Estimates, from a fitted model

Columns: ML-estimated Debye temperature θ_D [K]; ML-estimated average atomic volume [Å³]; ML-estimated linear thermal expansion coefficient [×10⁻⁶ K⁻¹]; ML-estimated heat of formation [eV atom⁻¹]
MnMgTi4, 400, 16.9, 11.1, -0.08
HfSnIr, 247, 18.8, 9.0, -0.83
CaRu4As12, 358, 18.1, 9.5, -0.44
LaCu0.9215Ag0.0485Sb2, 235, 25, 15.3, -0.80
ZrSnPt2, 189, 17.8, 11.6, -0.96
AlOs2, 400, 13.9, 7.3, -0.23
Zr6PdCd2, 247, 22, 10.3, -0.30
TiSi2Pt5 (I4/mmm), 269, 14.6, 10.9, -0.81
BaRh2V2, 233, 19.7, 9.8, -0.27
Ho6RhGa2, 216, 25, 12.2, -0.60
BaCo2Te9 (P6/mmm), 182, 29, 16.5, -0.42
NbPd2Y, 217, 18.3, 12.4, -0.58
La3In4Pt3, 203, 24, 14.0, -0.90
Ce2Cd17, 195, 23, 22.4, -0.18
Ti0.97As0.03O2, 703, 10.9, 7.2, -3.23
MgCu2SnO2Se2, 263, 16.9, 12.1, -1.11
Pd2C, 273, 12.3, 13.0, 0.10
Ta0.96Zr0.04, 261, 18.3, 6.5, -0.02
La3Au7Sb4, 166, 23, 15.2, -0.71
LaNiN2, 407, 13.3, 11.6, -0.89
Bi0.85Sb0.15ClO, 200, 19.0, 20.0, -1.35
Cd0.75Zn0.25Te, 173, 32, 6.3, -0.52
BaNiSe, 224, 25, 15.9, -1.21
CoSCl, 271, 18.0, 14.9, -0.73